About these data: all values are estimated by a machine-learned model of the named method and are neither calculated nor measured. Some random noise has been added.

Entry for Ba(110) in contact with Zr-ended ZrB2(0001) (aluminium diboride structure) across an interface containing S at an areal density of 2.9 nm^-2 (remark: not checked against measurements): surrogate r2SCAN interfacial work of separation (both surfaces relaxed, impurity retained by the one that binds it more strongly) = 1.5 J/m2.
For reference, the surrogate HSE06 neutral complex binding energy for the 1NN complex of Mg on the Si sublattice with a single vanadium atom replacing Si in silicon is 2.2 eV.
The work of separation after relaxation for the Mo(110)/FeSi-type CoSi(110) boundary decorated with an amount of C equivalent to 2/3 ML (remark: not checked against measurements), according to surrogate r2SCAN, is 2.5 J/m².
Result for the nearest-neighbour pair of one O atom in an interstitial position and S at a site normally held by Ge in SiGe, ordered as zinc blende (the real alloy is random), surrogate HSE06 level, neutral-pair binding energy (positive when the pair is more stable than its separate neutral parts): 2.08 eV.
